Surrogate-model predictions

Crystal, Space group, Case, Method, Remark, Result
β-Si3N4, -, substitutional Be on the Si sublattice next to Se at a N site, ML-predicted HSE06, -, binding energy (positive if they attract) (Be_Si(-2) + Se_N(+1) → Be_Si–Se_N(-1)) 2.37 eV
rhombohedral LaAlO3, -, Al substituting for La immediately neighbouring a single Fe interstitial, ML-predicted HSE06, shallow levels aren't counted, "+4/+3 level, VBM-referenced 0.6 eV"
Si, -, "W interstitial, q = -1, diamond-cubic", ML-estimated r2SCAN, -, energy barrier for diffusion (excluding formation) 1.48 eV
Y3Al5O12, Ia-3d, "Ga_int^+3, garnet", ML-r2SCAN, -, kinetic barrier to long-range diffusion 0.86 eV
hexagonal La2O3, -, one Ta atom in place of a host La atom with an extra Na atom between lattice sites as its nearest neighbour, ML-predicted HSE06, -, binding energy for all-neutral constituents 0.59 eV
wurtzite GaN, -, C_Ga-Fe_i pair, ML-predicted HSE06, -, binding energy (positive if they attract) (C_Ga(+1) + Fe_i(+2) → C_Ga–Fe_i(+3)) 0.9 eV
ZrSiO4, I41/amd, Y_Zr-Mn_i pair, ML-HSE06, -, equilibrium binding energy at mid-gap 0.92 eV
wurtzite BeO, -, complex of a Li atom occupying a Be site and W replacing a Be atom, surrogate HSE06, -, energy gain upon Li_Be(-1) + W_Be(-1) → Li_Be–W_Be(-2) -0.3 eV
cassiterite (SnO2), -, first-neighbour pair formed by Ge occupying one Sn site and one Nb atom in place of a host Sn atom, ML-predicted HSE06, shallow levels aren't counted, transition level for +2/+1 relative to the VBM 0.06 eV
B4 ZnO, -, silver substituting for zinc next to arsenic on the oxygen site, estimated HSE06, -, association energy for Ag_Zn(-1) + As_O(-1) → Ag_Zn–As_O(-2) -0.37 eV
4H-SiC, -, "nearest-neighbor pair of an extra, interstitial Li atom and substitutional Zn on the C sublattice", ML-estimated HSE06, -, pair binding energy (Zn_C(-2) + Li_i(+1) → Zn_C–Li_i(-1)) 1.72 eV
diamond-cubic Ge, Fd-3m, one S atom in place of a host Ge atom directly beside Be occupying one Ge site, ML-predicted HSE06, -, neutral-state association energy 2.16 eV
wurtzite AlN, P63mc, C_Al-Ga_N pair, surrogate HSE06, shallow levels aren't counted, thermodynamic +3/+2 level above the valence band 1.38 eV
beta-Ga2O3, C2/m, Zn on the Ga sublattice in the first coordination shell of one Cr atom in an interstitial position, ML-HSE06, shallow levels aren't counted, transition level above valence band (+1/0) 3.33 eV
Ru, P63/mmc, "vacancy-mediated Se_Ru (V_Ru partner), hcp", ML-r2SCAN, -, activation energy for migration 2.04 eV
CaF2, -, "interstitial Au atom in the +3 charge state, fluorite-type", ML-predicted r2SCAN, -, migration barrier 2.2 eV
sphalerite ZnSe, -, 1NN complex of Sn on the Zn sublattice with the N interstitial, ML-predicted HSE06, -, fixed-charge binding energy (q = -1) 0.43 eV
orthorhombic Si2N2O, -, Al_Si-S_N complex, surrogate HSE06, -, binding energy of the +1 complex 0.49 eV
bixbyite Y2O3, -, complex of Mo on the Y site and the O vacancy, ML-HSE06, shallow levels aren't counted, +5/+4 thermodynamic level below the CBM 4.51 eV
bulk 2H-WSe2, -, Cl on Se's site next to interstitial C, estimated HSE06, shallow levels aren't counted, E(+2/+1) − E_VBM 0.31 eV
ZnTe, F-43m, "mobile interstitial Ru with charge +1, zinc-blende", estimated r2SCAN, -, rate-limiting migration barrier 0.73 eV
monoclinic ZrO2, -, Ba substituting for Zr next to interstitial Co, estimated HSE06, -, binding energy associated with Ba_Zr(-2) + Co_i(0) → Ba_Zr–Co_i(-2) 0.39 eV
zinc-blende AlAs, F-43m, Mn in place of one Al atom beside substitutional Li on the Al sublattice, ML-HSE06, -, binding energy (positive if they attract) (Li_Al(-2) + Mn_Al(0) → Li_Al–Mn_Al(-2)) 0.11 eV
bulk 2H-MoS2, -, one Mg atom in place of a host Mo atom immediately neighbouring a single As atom replacing S, ML-HSE06, shallow levels aren't counted, transition level above valence band (0/-1) 0.44 eV
Cu, Fm-3m, "C migration by the vacancy mechanism, fcc, on Cu's site, paired with a vacancy of Cu", ML-r2SCAN, -, rate-limiting migration barrier 1.04 eV
zinc-blende InP, F-43m, interstitial Li atom next to one S atom in place of a host P atom, ML-estimated HSE06, -, energy released by the reaction S_P(+1) + Li_i(+1) + 2 e⁻ → S_P–Li_i(0) -0.44 eV
cuprite Cu2O, -, interstitial Cl next to interstitial F, surrogate HSE06, shallow levels aren't counted, transition level above valence band (0/-1) 1.36 eV
monoclinic HfO2, P21/c, O_i defect and La at a site normally held by Hf on neighbouring sites, surrogate HSE06, -, binding energy evaluated at the conduction band's bottom 0.17 eV
Ag, Fm-3m, "O hopping via vacancies, fcc, on Ag's site, paired with a vacancy of Ag", estimated r2SCAN, -, energy barrier for diffusion (excluding formation) 0.47 eV
HfZrO4, Pc, "substitutional Mn on the Zr site adjacent to the S-on-O substitution, an ordered alloy", ML-estimated HSE06, shallow levels aren't counted, energy of the +3/+1 transition above the valence band top 1.93 eV
MgO, Fm-3m, Te on O's site next to Ti on Mg's site, ML-predicted HSE06, -, binding energy (positive if they attract) (Fermi level at the conduction band's bottom) 0.68 eV
TiSi2, Fddd, "vacancy-mediated K diffusion, C54, on Si's site, paired with a vacancy of Si", ML-r2SCAN, -, migration barrier 1.94 eV